# Approximate values from a learned model for known or invented materials

Calculations on Ti4SnC3 (space group P63/mmc) with ML-r2SCAN+rVV10 yield an estimated band gap of 0.00 eV.
With ML-DFT (r2SCAN), we obtain for a (0 0 1) slab of RbPt3In5Si (space group Pmmn) a surface energy of 0.18 J/m2.
Calculations on a TaC(100)/MgAl2C2(0001) junction with ML-r2SCAN+rVV10 (remark: this method failed a lab check) yield a work of separation of 1.69 J/m².
Calculations on PbTiO3/Ca0.5Pb0.5SnO3 on LaInO3(001) with an ML model of a dielectric-dependent hybrid with spin–orbit coupling (remark: this method failed a lab check) yield a hole barrier from the first layer into the second of 0.48 eV.
With ML-DD-RSH-CAM, we obtain for Se on Ge's site in Ba3Ge2Si2Se (space group I4cm) (remark: further charges may be stable) a transition level above valence band (+1/0) of 0.71 eV.
With ML-r2SCAN+rVV10 with HSE06 band edges, we obtain for F-43m BAs(100) on P21/m V2O5(001) a valence offset (film less substrate) of 2.23 eV.
With ML-r2SCAN, quasi-harmonic to first order, we obtain for CaRu2O6 (space group P-31m) a mean linear thermal expansion at 300 K by r2SCAN of 6.1 10⁻⁶/K.
Calculations on amorphous Si45La30Tm25 oxide with an ML model of a learned potential yield a density of 4.68 g/cm³.
With ML-r2SCAN on a learned potential's paths, we obtain for Mn diffusion via vacancies in Ti2MnAl5 (space group P4/mmm) (path: the easiest) a migration barrier of 1.87 eV.
With ML-hybrid DFT (HSE06), we obtain for CsLiHfO3 (space group Cmcm) an estimated band gap of 5.66 eV.
With an ML model of a learned potential, we obtain for melt-quenched amorphous Ga10Ge25Si8Se57 (at.%) a density of 4.26 g/cm³.
With ML-DFT (r2SCAN), we obtain for a (0001) slab of Sc5Pt9Si7 (space group P-6) a work function of 4.26 eV.
Calculations on melt-quenched amorphous Si29As22Se49 (at.%) with ML-r2SCAN+rVV10 (remark: a learned potential made the glass) yield a Young's modulus of 17.1 GPa.
With ML-r2SCAN+U, we obtain for Mn2ZrWO8 (space group Cmmm) a hole mass of 1.91 m_e.
Calculations on Lu3Mo in contact with a-HfO2 with ML-DFT (r2SCAN) (remark: a learned potential made the glass) yield a unrelaxed work of separation of 3.79 J/m².
Calculations on the Cu3Au(111)–BaO-ended cubic perovskite-structured BaZrO3(001) interface with ML-r2SCAN+rVV10 with HSE06 band edges yield an electron barrier of 2.09 eV.